A fitted model's guesses for known or invented materials.

Formula & Space group & System & Method & Result \\
\hline
Ag2Pb2O3 & I4/mmm & - & ML-r²SCAN+rVV10 & density 8.74 g/cm³ \\
PtZr2Se6 & C2/m, monoclinic & - & ML-r²SCAN+rVV10 & reflectance (633 nm) 36.0 % \\
Rh3VAl3Li & Pmmn, orthorhombic & - & ML-r2SCAN & elastic constant (C33) 232 GPa \\
LaAcO3 & Pnma, orthorhombic & - & ML-r2SCAN & zero point energy 43.3 meV/atom \\
AgSc2Ca & P4/mmm, tetragonal & - & ML-r2SCAN & Poisson ratio 0.269 \\
arsenic tritelluride & P21/c, monoclinic & at a temperature of 300 K & ML-r²SCAN+rVV10 & four phonon percent of heat carrying phonons scattering 9.4 \\
UGeNb2O10 & Fddd, orthorhombic & - & ML-r2SCAN & total infrared intensity 20448 km/mol \\
Mg6Mn6Sc & Imm2, orthorhombic & - & ML-r2SCAN & universal anisotropy index 0.227 \\